Neither calculated nor measured, every value below is a machine-learned model's estimate of what the named method would find. Some random noise has been added.

For an interface holding sulfur at a coverage of 0.57 ML between Sb(0001) and Sr-terminated SrMoO₃(001) (cubic perovskite structure) (remark: not checked against measurements), the relaxed separation energy per unit area at the surrogate r2SCAN meta-GGA level of theory is 0.43 J m⁻².
In the case of Ti-terminated PbTiO₃(100) (tetragonal perovskite structure) covered first with chlorine at a dose of 6.1e14 cm^-2 and then with Mo(110) (remark: not checked against measurements), the relaxed interfacial work of separation from surrogate r2SCAN meta-GGA is 0.04 J m⁻².
The dopant segregation energy for a substitutional tellurium atom sitting between the Al₀.₈Y₀.₂O₁.₅ film and the Ge(001) surface (remark: an idealized interface; a learned potential made the glass), according to surrogate r2SCAN meta-GGA, is about -1.4 eV.
Going by surrogate r2SCAN meta-GGA, the interfacial work of separation for Tl(0001) bonded to CoSi(001) (FeSi structure) with boron at a dose of 2.1e14 cm^-2 in between (remark: not checked against measurements) should be 1.3 J m⁻².
